Q: What does ML-r2SCAN with HSE06 band edges give for the point defect F_{S} in BiBaSeSF (C2/m) (remark: further charges may be stable)?
A: The transition level above valence band (+1/0) is 1.5 eV.

Q: What does ML-r2SCAN+rVV10 give for SnGa2CdAs4 (I-4)?
A: The bulk modulus is 65 GPa.